Values estimated by a neural network for known or invented materials (not first-principles results)

ML-r2SCAN meta-GGA gives Cs2GdO4 (P21/m, monoclinic) a volume of 22.5 Å³/atom.

ML-r²SCAN+rVV10 with HSE06 band edges gives an orthorhombic As2O5 (101)/cubic GeTe (100) stack a conduction offset (film less substrate) of -0.20 eV.

ML-r2SCAN meta-GGA predicts that Hg3Cd2 (Fdd2) has an elastic constant (C12) of 42 GPa.

ML-HSE06 hybrid DFT gives BrCeCl7NaSc (C2/c, monoclinic) an estimated least direct gap with spin-orbit coupling of 2.30 eV.

ML-r2SCAN meta-GGA gives CsSn (I41/acd, tetragonal) an electron mass (in the ab plane) of 0.59 m_e.

ML-r²SCAN+rVV10 gives FeS9Sn6 (C2/m, monoclinic) a Young's modulus of 63 GPa.

ML-r²SCAN shifted to the HSE06 gap predicts that GaK2O4 (C2/m, monoclinic) has a refractive index at 589 nm of 1.61.

ML-r²SCAN shifted to the HSE06 gap predicts that AsNa2NiS4 (I-4, tetragonal) has an onset of direct absorption at 10 per μm of 2.44 eV.

ML-r2SCAN meta-GGA gives ZrP5Sb (P4/mmm) a cohesive energy with spin-orbit coupling of 3.92 eV/atom.

ML-r2SCAN meta-GGA gives FeNaSe2TbTe2 (Pa-3, cubic) a reflectance below the gap of 0.287.

ML-r2SCAN meta-GGA predicts that S3TeZr5 (P63/mcm, hexagonal) has a transverse sound speed of 2.99 km/s.

ML-r2SCAN meta-GGA predicts that IrMg2Ni6Sn9 (Pm, monoclinic) has a resistivity times mean free path along worst axis of 34.0 ×10⁻¹⁶ Ω m².